Rough figures, taken from calculations and perturbed at random

quartz-type GeO$_2$, Hf$_{Ge}$–Vac$_{Ge}$ by approximate DFT-HSE06 (remark: Hf_Ge–v_Ge(-2) can rearrange into a lower defect; Hf_Ge–v_Ge(-4) may not be converged) -> transition level above valence band (-2/-4) 4.89 eV
monoclinic HfO$_2$ [P2$_1$/c], H$_{i}$ migration, q=+1 by approximate DFT-r2SCAN -> migration barrier (within the (1 0 0) plane) 0.32 eV